Compound & Symmetry & System & Method & Remark & Result \\
\hline
calcium cobalt germanide Ca4CoGe & Pmc21, No. 26 & - & ML-r2SCAN, quasi-harmonic to first order & - & mean linear thermal expansion coefficient at 300 K from r2SCAN 16.1 ppm/°C \\
bismuth scandium sulfide BiScS3 & P21/m, No. 11 & substitutional gallium impurity at the scandium site & ML-r2SCAN+rVV10 with HSE06 band edges & further charges may be stable & ε(+1/0) − Ev 0.01 eV \\
a-Co62Si5B33 & - & - & ML-r²SCAN & a learned potential made the glass & formation energy -0.06 eV/atom \\
melt-quenched amorphous (Ta2O5)0.435(Nb2O5)0.204(Y2O3)0.213(GeO2)0.148 & - & - & ML-r²SCAN & a learned potential made the glass & static relative permittivity 18.2 \\
monolayer PtSe2 on CoSi2(110) & - & - & ML-r2SCAN+rVV10 with HSE06 band edges & this method failed a lab check & electron Schottky barrier 0.95 eV \\
hafnium titanium phosphide HfTi3P2 & I4mm, No. 107 & (100) face & ML-r²SCAN & - & work function 3.84 eV \\
barium cobalt germanide Ba2Co5Ge4 & C2/m, No. 12 & - & ML-r²SCAN & - & intrinsic resistivity at 300 K 87 μΩ-cm \\
La2TeO6 & P2/c, No. 13 & - & ML-r²SCAN & - & hole eff. mass 5.4 m₀ \\
barium zirconium oxide Ba6ZrO8 & Fm-3m, No. 225 & - & ML-r2SCAN+rVV10 & - & formation energy per atom -3.06 eV/atom \\
melt-quenched amorphous Si0.76Ta0.24O1.704N0.277 & - & - & ML-r²SCAN & a learned potential made the glass & formation energy -2.59 eV/atom \\
In0.1875Al0.8125Sb/In0.5Al0.5P on GaSb(001) & - & - & ML-HSE06 with spin–orbit coupling & this method failed a lab check & conduction-band offset (In0.5Al0.5P minus In0.1875Al0.8125Sb) -0.68 eV \\
Hg0.6875Cd0.3125Te/MgTe on CdTe(001) & - & - & ML-HSE06 with spin–orbit coupling & this method failed a lab check & conduction-band offset (MgTe minus Hg0.6875Cd0.3125Te) 1.72 eV \\
HgPoO3(021) surface & Pnma, No. 62 & - & ML-r2SCAN+rVV10 & - & γ_surf 0.61 J/m² \\
intermetallic Ba7Ca5 & Cmmm, No. 65 & - & ML-PBEsol & - & intrinsic resistivity at 300 K 78 μΩ-cm \\
silver scandium selenide AgSc5Se8 & F-43m, No. 216 & - & ML-r²SCAN & - & ε(0) 15.1 \\
TiN(001) on HfO2(111) (baddeleyite structure) & - & - & ML-r2SCAN+rVV10 with HSE06 band edges & - & electron Schottky barrier 1.05 eV \\